# Surrogate-model predictions for possibly hypothetical materials (not simulated directly)

Crystal; Symmetry; Case; Theory; Remark; Result
orthorhombic Mg₂SiO₄; Imma, no. 74; Mg-site Li; an ML model of the study of a defect (r2SCAN, against HSE06's band edges, with one trapped carrier's self-interaction removed); further charges may be stable; defect's formation energy in mid-gap, under the growth that favours it -0.20 eV
orthorhombic HgCd₂Se₂S; Cmc2₁, no. 36; S-site F, in the growth that favours it most; ML-r2SCAN+rVV10 with HSE06 band edges; further charges may be stable; formation energy with Fermi level in mid gap 0.63 eV
ZnIn2SnP4; I-42m; B on P's site; an ML model of the study of a defect (r2SCAN, against HSE06's band edges); further charges may be stable; defect's formation energy in mid-gap, under the growth that favours it 3.22 eV
monoclinic ScSbO₄; P2/c, no. 13; Li at an interstitial site; an ML model of the study of a defect (r2SCAN, against HSE06's band edges, with one trapped carrier's self-interaction removed); further charges may be stable; defect's formation energy in mid-gap, under the growth that favours it -0.07 eV